| Crystal | Theory | Remark | Elastic modulus [GPa] |
|---|---|---|---|
| Hf$_{0.76}$Lu$_{0.24}$O$_{0.75}$N$_{0.75}$ glass | ML-r2SCAN+rVV10 | a learned potential made the glass | 153 |
| Ga$_{36}$Te$_{34}$Ge$_{30}$ glass | ML-r2SCAN+rVV10 | a learned potential made the glass | 51 |
| amorphous Ga77Si23 oxide | ML-r2SCAN+rVV10 | a learned potential made the glass | 95 |
| amorphous Ge35Te40Se25 | ML-r2SCAN+rVV10 | a learned potential made the glass | 21 |
| amorphous P9Si5Se86 | ML-r2SCAN+rVV10 | a learned potential made the glass | 12 |
| Al$_2$O$_3$-ZnO-P$_2$O$_5$ glass (molar ratio 46.6:47.3:6.1) | ML-r2SCAN+rVV10 | a learned potential made the glass | 119 |
| amorphous Ga3S49Te44Se4 | ML-r2SCAN+rVV10 | a learned potential made the glass | 17 |
| Fe$_{59}$Hf$_{26}$W$_{15}$ glass | ML-DFT (r2SCAN) | a learned potential made the glass; the modulus is about 15% above a fully relaxed glass's | 130 |
| Y$_{63}$Ta$_{16}$Si$_{11}$Ti$_{10}$ glass | ML-DFT (r2SCAN) | a learned potential made the glass; the modulus is about 15% above a fully relaxed glass's | 54 |
| Si$_{56}$Te$_{44}$ glass | ML-r2SCAN+rVV10 | a learned potential made the glass | 34 |
| La$_2$O$_3$-ZrO$_2$-Al$_2$O$_3$ glass (molar ratio 47.6:41.3:11.1) | ML-r2SCAN+rVV10 | a learned potential made the glass | 95 |
| HfO$_2$-WO$_3$-SnO$_2$ glass (molar ratio 58:26:16) | ML-r2SCAN+rVV10 | a learned potential made the glass | 97 |
| amorphous Ti59Si41 oxynitride with 37% N | ML-r2SCAN+rVV10 | a learned potential made the glass | 138 |
| W$_{37}$Ga$_{35}$S$_{28}$ glass | ML-r2SCAN+rVV10 | a learned potential made the glass | 105 |
| amorphous Ge6S77Te17 | ML-r2SCAN+rVV10 | a learned potential made the glass | 12 |
| Ti$_{84}$Ni$_{16}$ glass | ML-DFT (r2SCAN) | a learned potential made the glass; the modulus is about 15% above a fully relaxed glass's | 92 |
| Si$_{0.57}$Y$_{0.25}$Al$_{0.18}$O$_{1.43}$N$_{0.23}$ glass | ML-r2SCAN+rVV10 | a learned potential made the glass | 105 |
| Si$_{0.54}$Al$_{0.37}$Zr$_{0.09}$O$_{0.71}$N$_{0.74}$ glass | ML-r2SCAN+rVV10 | a learned potential made the glass | 174 |
| GeO$_2$-Nb$_2$O$_5$-P$_2$O$_5$ glass (molar ratio 74.2:17.6:8.2) | ML-r2SCAN+rVV10 | a learned potential made the glass | 52 |
| Ni$_{83}$La$_{17}$ glass | ML-DFT (r2SCAN) | a learned potential made the glass; the modulus is about 15% above a fully relaxed glass's | 82 |
| Co$_{77}$W$_{14}$B$_9$ glass | ML-DFT (r2SCAN) | a learned potential made the glass; the modulus is about 15% above a fully relaxed glass's | 178 |
| ZnO-SnO$_2$-In$_2$O$_3$-Ga$_2$O$_3$ glass (molar ratio 51.8:27.7:10.8:9.6) | ML-r2SCAN+rVV10 | a learned potential made the glass | 109 |
| Si$_{0.91}$B$_{0.09}$O$_{1.23}$N$_{0.48}$ glass | ML-r2SCAN+rVV10 | a learned potential made the glass | 103 |
| Si$_{60}$H$_{28}$O$_8$Ti$_4$ glass (mass density 2.115 g cm⁻³) | ML-r2SCAN+rVV10 | a learned potential made the glass | 77 |
| amorphous P70Ti17Zr13 oxide | ML-r2SCAN+rVV10 | a learned potential made the glass | 64 |
| amorphous La53Ni47 oxide | ML-r2SCAN+rVV10 | a learned potential made the glass | 81 |
| Si$_{0.86}$C$_{0.08}$H$_{0.06}$ glass (mass density 2.430 g cm⁻³) | ML-r2SCAN+rVV10 | a learned potential made the glass | 126 |
| amorphous Bi66N29Nb5 oxide | ML-r2SCAN+rVV10 | a learned potential made the glass | 43 |
| As$_{45}$Te$_{42}$Se$_{13}$ glass | ML-r2SCAN+rVV10 | a learned potential made the glass | 19 |
| Te$_{52}$Sb$_{29}$As$_{19}$ glass | ML-r2SCAN+rVV10 | a learned potential made the glass | 21 |
| amorphous Ti43Ta51P6 | ML-DFT (r2SCAN) | a learned potential made the glass; the modulus is about 15% above a fully relaxed glass's | 118 |
| Si$_{0.55}$P$_{0.28}$B$_{0.17}$O$_{1.9}$N$_{0.1}$ glass | ML-r2SCAN+rVV10 | a learned potential made the glass | 59 |